formula	symmetry	case	theory	energy to exchange two nearby atoms [eV]
C18H16N2O4	P-1	H and N on each other's sites, charge: 0	ML-r2SCAN	1.34
LaAuSeO2	P-1	Au and La on each other's sites, charge: 0	ML-r2SCAN	4.09
hexagonal CuMgCrTe3	No. 186	Mg–Cu exchange defect, charge: 0	ML-r2SCAN+rVV10	0.41
Ti2HfN	P63/mmc	Ti and Hf on each other's sites, charge: 0	ML-r2SCAN	0.40
CaLa5CuNi3Pd5	Cmcm	Cu and Ni on each other's sites, charge: 0	ML-r2SCAN	0.03
tetragonal Ag2HgSnTe4	No. 121	Ag–Hg exchange defect, charge: 0	ML-r2SCAN+rVV10	0.07
monoclinic SrPdPtBi2	No. 11	Bi–Sr exchange defect, charge: 0	ML-r2SCAN	1.67
monoclinic W3Se2S4	No. 8	Se–S exchange defect, charge: 0	ML-r2SCAN	-0.07
Tm2Sc4Cr12Mo24P21	Amm2	Cr and Tm on each other's sites, charge: 0	ML-r2SCAN	1.92
cubic Sr3SnO	No. 221	Sr–Sn exchange defect, charge: 0	ML-r2SCAN+rVV10	7.72
monoclinic Zn2Au2O3	No. 15	Au–Zn exchange defect, charge: 0	ML-r2SCAN	1.84
monoclinic Ca3Ga3SbSi2O14	No. 4	Ga–Si exchange defect, charge: 0	ML-r2SCAN	0.96
SrMg2Cu4	Amm2	Mg and Cu on each other's sites, charge: 0	ML-r2SCAN	0.51
trigonal SrCd7O8	No. 156	Sr–Cd exchange defect, charge: 0	ML-r2SCAN	-0.12
monoclinic NaRhGeO4	No. 11	Ge–Rh exchange defect, charge: 0	ML-r2SCAN	1.69
rhombohedral LiBa3SbO6	No. 167	Ba–Li exchange defect, charge: 0	ML-r2SCAN	2.33